# Learned estimates of DFT results for known or invented materials (not simulated directly)

According to ML-r2SCAN+rVV10, amorphous Te<sub>76</sub>Al<sub>14</sub>In<sub>10</sub> (remark: a learned potential made the glass) has a mass density (ρ) of 5.36 g cm⁻³.

According to ML-r2SCAN meta-GGA, cubic Y<sub>3</sub>Fe<sub>4</sub>Ga<sub>4</sub> (space group I-43m, #217) has an incompressibility of 90 GPa.

At the ML-r2SCAN with HSE06 band edges level, Pt7Cu on AlN(10-10) (remark: this method failed a lab check) shows an n-type Schottky barrier of 3.36 eV.

According to an ML model of a learned potential, amorphous Ga<sub>2</sub>O<sub>3</sub>-SrO-TiO<sub>2</sub> (molar ratio 25:47.5:27.5) has a mass density (ρ) of 4.31 g cm⁻³.

At the ML-r2SCAN+rVV10 level, monoclinic HgZn<sub>2</sub>Te<sub>2</sub>Se (space group Cm, #8) shows an incompressibility of 52 GPa.

According to ML-r2SCAN meta-GGA, SrCrMnP2 (space group I-4m2) has a predicted band gap of 0.00 eV.

According to ML-r2SCAN+rVV10 with HSE06 band edges, P63/mmc Sr(10-11) on Fdd2 TiP2S6(100) (remark: this method failed a lab check) has an n-type Schottky barrier of 0.38 eV.

According to ML-r2SCAN with HSE06 band edges, interstitial C in BaB2C2 (space group I4/mcm) (in the growth that favours it most) (remark: further charges may be stable) has a defect formation enthalpy with the Fermi energy at midgap of 2.95 eV.

At the ML-r2SCAN+rVV10 level, Ag3Cl6Ru (space group P6_3/m, no. 176) shows a hole effective mass m<sub>p</sub>* of 3.3 m₀.

According to ML-r2SCAN+rVV10 with HSE06 band edges, 1L-SnO on a Cu (100) electrode (remark: this method failed a lab check) has an n-type Schottky barrier of 1.59 eV.

According to ML-r2SCAN+rVV10, C4H9N9O5 (space group P-1) has a modulus of rigidity (G) of 8.6 GPa.

At the ML-r2SCAN+rVV10 level, Ge3PtS8 (space group R-3m) shows a formation energy per atom of -0.37 eV per atom.

At the ML-r2SCAN meta-GGA level, monoclinic Na<sub>2</sub>TiTe<sub>3</sub>O<sub>12</sub> (space group C2/m, #12) shows a predicted band gap of 2.32 eV.

At the ML-r2SCAN+rVV10 level, the Zr<sub>3</sub>Ge (110)/hexagonal Si<sub>3</sub>N<sub>4</sub> (10-10) interface, coincidence cell 3 (remark: this method failed a lab check) shows an interface separation energy of 3.62 J/m2.

At the ML-r2SCAN meta-GGA level, MgAu6As (space group P4/mmm) shows a free-carrier plasma frequency of 5.29 eV.

According to ML-r2SCAN+U, Co7CuPt2O18 (space group P-1) has an incompressibility of 190 GPa.

At the ML-r2SCAN meta-GGA level, the interface between crystalline W<sub>3</sub>ZrN<sub>4</sub> and HfO<sub>2</sub>, with 4.5 O/nm² at the interface (remark: a learned potential made the glass) shows an unrelaxed W<sub>ad</sub> of 4.44 J/m2.

According to ML-r2SCAN+rVV10, Ni(111) on TaB(111) (CrB structure) (remark: this method failed a lab check) has a work of interfacial separation per unit area of 4.83 J/m2.

According to ML-r2SCAN with hybrid band edges, a GaN channel with a Ga<sub>0.7</sub>Al<sub>0.3</sub>O<sub>0.91</sub>N<sub>0.39</sub> dielectric (remark: a learned potential made the glass; this method failed a lab check) has a conduction band offset ΔE<sub>c</sub> (positive if lower in GaN) of 0.60 eV.

At the ML-r2SCAN meta-GGA level, orthorhombic La<sub>5</sub>Mg<sub>2</sub>GaS<sub>4</sub>O<sub>6</sub> (space group Ibam, #72) shows an ε<sub>∞</sub> (r2SCAN) of 5.62.

At the ML-r2SCAN meta-GGA level, an isolated Cu impurity in cubic Nb (space group Im-3m, #229) shows a solution energy referenced to the solute's elemental chemical potential of 0.46 eV.

At the ML-HSE06 hybrid DFT level, orthorhombic AgCuRhO<sub>4</sub> (space group Imma, #74) shows a predicted band gap of 0.00 eV.

At the ML-HSE06 hybrid DFT level, V on Al's site in Al2O3 (space group C2/m) (remark: further charges may be stable) shows a (+/0) defect level above the top of the valence band of 2.04 eV.

At the ML-r2SCAN+rVV10, from the Fermi surface level, trigonal Sc<sub>12</sub>Te<sub>8</sub>Pb<sub>3</sub> (space group P3m1, #156) shows an average unscreened plasma frequency of 1.97 eV.